Output of a DFT surrogate for possibly hypothetical materials:

When t-lanthanum niobate(112) is calculated with ML-r2SCAN, the energy of occupied surface states above the valence band maximum is 0.318 eV.
We ran ML-r²SCAN+U on O5 Ra2 Te1(210) in Pnma, no. 62 and found that its energy of occupied surface states above the valence band maximum is 0.352 eV.
We ran ML-r2SCAN on the (112) surface of CaMnF4 in I4/mcm and found that its energy of occupied surface states above the valence band maximum is 0.307 eV.
We ran ML-r2SCAN on the (110) surface of ScTaO4 in Pbcn and found that its energy of occupied surface states above the valence band maximum is 0.247 eV.
When Ba2 Mg1 S3(101) in Pnma, no. 62 is calculated with ML-r²SCAN+rVV10, the energy of occupied surface states above the valence band maximum is 0.340 eV.
When Bi1 O6 P1 Sr2(221) in Cmcm, no. 63 is calculated with ML-r2SCAN, the energy of occupied surface states above the valence band maximum is 0.421 eV.
We ran ML-r2SCAN on La2 Li1 O6 Sb1(100) in P21/c, no. 14 and found that its energy of occupied surface states above the valence band maximum is 0.309 eV.
We ran ML-r²SCAN+rVV10 on Se4 Sn1 Sr2(010) in Pnma, no. 62 and found that its energy of occupied surface states above the valence band maximum is 0.400 eV.
When Au1 Dy1 O16 P5 Rb3(010) in Pmm2, no. 25 is calculated with ML-r2SCAN, the energy of occupied surface states above the valence band maximum is 0.297 eV.
We ran ML-r2SCAN on C2 Ca1 N4 Zn1(001) in Pbca, no. 61 and found that its energy of occupied surface states above the valence band maximum is 0.57 eV.
We ran ML-r2SCAN on Ba2 S5 Ti1 Zn1(010) in Cmc21, no. 36 and found that its energy of occupied surface states above the valence band maximum is 0.546 eV.
We ran ML-r²SCAN+U on the (100) surface of Na2Co(SeO4)2 in P-1 and found that its energy of occupied surface states above the valence band maximum is 0.246 eV.
When a (10-11)-oriented surface of lanthanum orthotellurate (La2TeO6) in P321, no. 150 is calculated with ML-r2SCAN, the energy of occupied surface states above the valence band maximum is 0.392 eV.
We ran ML-r²SCAN+rVV10 on Al1 Cr1 La2 S6(100) in P21/c, no. 14 and found that its energy of occupied surface states above the valence band maximum is 0.193 eV.
We ran ML-r2SCAN on a (001)-oriented surface of gallium metaphosphate (GaP3O9) in P21/c, no. 14 and found that its energy of occupied surface states above the valence band maximum is 0.91 eV.
We ran ML-r²SCAN+U on spinel cobalt orthogermanate(311) and found that its energy of occupied surface states above the valence band maximum is 0.475 eV.
When Ba1 F6 Mn2(10-11) in P-31m, no. 162 is calculated with ML-r²SCAN+U, the energy of occupied surface states above the valence band maximum is 0.169 eV.
We ran ML-r²SCAN+U on O3 S1 Zn1(011) in P21/c, no. 14 and found that its energy of occupied surface states above the valence band maximum is 0.377 eV.
We ran ML-r2SCAN on Ba2 F8 Sn1(110) in C2/m, no. 12 and found that its energy of occupied surface states above the valence band maximum is 0.301 eV.
When luzonite-type In0.25Ga0.75As(100) is calculated with ML-r²SCAN+rVV10, the energy of occupied surface states above the valence band maximum is 0.191 eV.
We ran ML-r²SCAN+rVV10 on Ag2 In1 Sb1 Te4(102) in I-4, no. 82 and found that its energy of occupied surface states above the valence band maximum is 0.142 eV.
We ran ML-r²SCAN+rVV10 on S9 Sb16 Se9 Te6(01-1) in P-1, no. 2 and found that its energy of occupied surface states above the valence band maximum is 0.121 eV.
When Ge3 Li1 Mo1 N8 Si2(11-20) in P63, no. 173 is calculated with ML-r²SCAN+rVV10, the energy of occupied surface states above the valence band maximum is 0.314 eV.
We ran ML-r²SCAN+U on F6 Mg1 Sn1 Zn1(10-10) in P-31c, no. 163 and found that its energy of occupied surface states above the valence band maximum is 0.120 eV.